Dy₄Ag₂In₅ [P2/m] by ML-DFT-r2SCAN => intensity reflection coefficient at 450 nm 50 %
SrCuSi₁₀Pt₁₈ [Imm2] by ML-DFT-r2SCAN => intensity reflection coefficient at 450 nm 49 %
CaFe₁₀Si [Pmmm] by ML-DFT-r2SCAN => intensity reflection coefficient at 450 nm 53 %
La₄YHf₂Ga₇Pt [R-3m] by ML-DFT-r2SCAN => intensity reflection coefficient at 450 nm 55 %
NiRhSn₄ [P2/m] by ML-r2SCAN+rVV10 => intensity reflection coefficient at 450 nm 54 %
FeAg4Ga2 [Cmmm] by ML-DFT-r2SCAN => intensity reflection coefficient at 450 nm 61 %
BaSrAlSi₃ [Fmmm] by ML-DFT-r2SCAN => intensity reflection coefficient at 450 nm 37 %
Sc2PtAs [Amm2] by ML-DFT-r2SCAN => intensity reflection coefficient at 450 nm 48 %
Au₃Sn₂Ga₂ [C2/m] by ML-DFT-r2SCAN => intensity reflection coefficient at 450 nm 72 %
Ta₂AlRa₆ [C2/m] by ML-r2SCAN+rVV10 => intensity reflection coefficient at 450 nm 48 %
Mg₃Co₄Sb [Pmma] by ML-DFT-r2SCAN => intensity reflection coefficient at 450 nm 51 %
CuPt₃Rh₄O₁₂ [Im-3] by ML-DFT-r2SCAN => intensity reflection coefficient at 450 nm 34 %